Estimates, from a fitted model

We take the ML-estimated band gap of Bi₅Cl₂KO₆S to be 1.75 electron volts.
We take the ML-estimated band gap of Rb₃Cd₂Ga₃Se₈ to be 2.84 electron volts.
We take the ML-estimated Debye temperature of MnReIO4 to be 250 K.
We take the ML-estimated band gap of Ti₀.₇Zr₀.₃BrO to be 0.80 electron volts.
We take the ML-estimated Debye temperature of Mo₀.₉₆Zr₀.₀₄Si₂ to be 780 K.
We take the ML-estimated band gap of Ba₉Ti₃Sn₂Se₁₉ to be 1.22 electron volts.
We take the ML-estimated phonon thermal conductivity of Na₂Cd₃Te₄ to be 0.55 W/(m K).
We take the ML-estimated Debye temperature of CdBi2Se3S to be 130 K.